These calculated values have been blurred a little, so none is exact

compound; space group; case; theory; remark; result
monoclinic ZrO2; P21/c; C on O's site next to Ta on Zr's site; approximate DFT-HSE06; -; binding energy (positive if they attract) (between neutral defects) 2.73 eV
h-BN; -; Be dopant on a B site complexed with a vacant N site (Be_B–Va_N); approximate DFT-HSE06; -; binding energy (positive if they attract) (Be_B(0) + v_N(+1) + h⁺ → Be_B–v_N(+2)) 2.76 eV
GaAs; -; Zn dopant on a Ga site complexed with a vacant As site (Zn_Ga–Va_As); approximate DFT-HSE06; "the host may rearrange around Zn_Ga–v_As(-2); v_As can rearrange into a lower defect"; binding energy (positive if they attract) (Zn_Ga(-1) + v_As(-1) → Zn_Ga–v_As(-2)) 0.72 eV
AlN; -; interstitial N complexed with interstitial N (N_i–N_i); approximate DFT-HSE06; "the host may rearrange around N_i–N_i(-4); N_i–N_i(-4) may not be converged"; binding energy (positive if they attract) (N_i(-3) + N_i(-1) → N_i–N_i(-4)) -0.31 eV
CdTe; -; P dopant on a Te site complexed with a P dopant on a Te site (P_Te–P_Te); approximate DFT-HSE06; -; binding energy (positive if they attract) (P_Te(-1) + P_Te(-1) → P_Te–P_Te(-2)) -0.17 eV
wurtzite ZnO; P63mc; N on O's site next to Sn on Zn's site; approximate DFT-HSE06; -; binding energy (positive if they attract) (N_O(-1) + Sn_Zn(+2) → N_O–Sn_Zn(+1)) 1.97 eV
wurtzite GaN; P63mc; S on N's site next to a vacancy of Ga; approximate DFT-HSE06; S_N–v_Ga can rearrange into a lower defect; binding energy (positive if they attract) (S_N(+1) + v_Ga(-3) → S_N–v_Ga(-2)) 2.85 eV
beta-Si3N4; -; Al dopant on a Si site complexed with a Hf dopant on a Si site (Al_Si–Hf_Si); approximate DFT-HSE06; -; binding energy (positive if they attract) (Fermi level at the valence band's top) 0.31 eV
4H-SiC; P63mc; O on C's site next to a vacancy of C; approximate DFT-HSE06; -; binding energy (positive if they attract) (Fermi level at the conduction band's bottom) 2.14 eV
HfZrO4; Pc; La dopant on a Hf site complexed with a W dopant on a Hf site (La_Hf–W_Hf), an ordered alloy; approximate DFT-HSE06; "some electrons of La_Hf–W_Hf(-5) may be the host's own; La_Hf–W_Hf(-5) may not be converged; some electrons of W_Hf(-4) may be the host's own"; binding energy (positive if they attract) (La_Hf(-1) + W_Hf(-4) → La_Hf–W_Hf(-5)) 0.49 eV
InP; -; Se dopant on a P site complexed with a Se dopant on a P site (Se_P–Se_P); approximate DFT-HSE06; -; binding energy (positive if they attract) (Se_P(+1) + Se_P(+1) → Se_P–Se_P(+2)) -0.81 eV
sinoite (Si2N2O); -; N-on-O antisite complexed with an O-on-N antisite (N_O–O_N); approximate DFT-HSE06; -; binding energy (positive if they attract) (N_O(-1) + O_N(+1) → N_O–O_N(0)) 1.04 eV
HfSiO4; I41/amd; P dopant on a Si site complexed with a Si-on-Hf antisite (P_Si–Si_Hf); approximate DFT-HSE06; "P_Si–Si_Hf(-5) can rearrange into a lower defect; P_Si–Si_Hf(-5) may not be converged; some electrons of P_Si(-3) may be the host's own"; binding energy (positive if they attract) (P_Si(-3) + Si_Hf(-2) → P_Si–Si_Hf(-5)) 1.08 eV
diamond (C); -; substitutional Al complexed with substitutional O (Al_C–O_C); approximate DFT-HSE06; -; binding energy (positive if they attract) (Al_C(0) + O_C(+1) → Al_C–O_C(+1)) 4.19 eV
InGaZnO4; P2/m; Sn dopant on a Ga site complexed with a vacant Ga site (Sn_Ga–Va_Ga), an ordered alloy; approximate DFT-HSE06; "the host may rearrange around v_Ga(0); v_Ga can rearrange into a lower defect"; binding energy (positive if they attract) (between neutral defects) 2.07 eV
β-Ga2O3; C2/m; F dopant on an O site complexed with a Fe dopant on a Ga site (F_O–Fe_Ga); approximate DFT-HSE06; -; binding energy (positive if they attract) (F_O(+1) + Fe_Ga(-1) → F_O–Fe_Ga(0)) 0.7 eV
corundum (Al2O3); -; Cl dopant on an O site complexed with a Mg dopant on an Al site (Cl_O–Mg_Al); approximate DFT-HSE06; -; binding energy (positive if they attract) (between neutral defects) 8.02 eV
monoclinic HfO2; P21/c; Lu dopant on a Hf site complexed with a N dopant on an O site (Lu_Hf–N_O); approximate DFT-HSE06; the host may rearrange around Lu_Hf–N_O(+1); binding energy (positive if they attract) (Lu_Hf(-1) + N_O(+2) → Lu_Hf–N_O(+1)) 0.7 eV
MgO; -; Al dopant on a Mg site complexed with a Ti dopant on a Mg site (Al_Mg–Ti_Mg); approximate DFT-HSE06; -; binding energy (positive if they attract) (Al_Mg(+1) + Ti_Mg(0) → Al_Mg–Ti_Mg(+1)) 0.38 eV
low quartz (SiO2); -; B dopant on a Si site complexed with a Sn dopant on a Si site (B_Si–Sn_Si); approximate DFT-HSE06; "the host may rearrange around B_Si–Sn_Si(-3); B_Si–Sn_Si(-3) may not be converged"; binding energy (positive if they attract) (B_Si(-1) + Sn_Si(-1) + e⁻ → B_Si–Sn_Si(-3)) 0.3 eV
cubic Y2O3; Ia-3; Hf dopant on an Y site complexed with a vacant O site (Hf_Y–Va_O); approximate DFT-HSE06; -; binding energy (positive if they attract) (Hf_Y(+1) + v_O(+1) → Hf_Y–v_O(+2)) -0.44 eV
2H-MoS2; -; F dopant on a S site complexed with a Re dopant on a Mo site (F_S–Re_Mo); approximate DFT-HSE06; the donor level of Re_Mo is probably too deep; binding energy (positive if they attract) (Fermi level at the conduction band's bottom) 0.8 eV
GaP; -; Zn dopant on a Ga site complexed with a vacant P site (Zn_Ga–Va_P); approximate DFT-HSE06; v_P can rearrange into a lower defect; binding energy (positive if they attract) (Zn_Ga(-1) + v_P(+1) → Zn_Ga–v_P(0)) 0.79 eV
wurtzite BeO; -; vacant Be site complexed with a vacant O site (Va_Be–Va_O); approximate DFT-HSE06; -; binding energy (positive if they attract) (Fermi level at the valence band's top) 0.59 eV